Crystal & Symmetry & Case & Theory & E_vac − E_VBM [eV] \\
\hline
tetragonal BPSe4 & I-4 & (112) surface plane & ML-DFT-r2SCAN & 5.73 \\
orthorhombic CsFeO2 & Pna21 & (110) surface plane & ML-DFT-r2SCAN & 2.78 \\
monoclinic Lu16Ti3PoSe7O22 & C2/m & (001) surface plane & ML-DFT-r2SCAN & 4.26 \\
orthorhombic Rb2Te & Pnma & (001) surface plane & ML-r2SCAN+rVV10 & 3.08 \\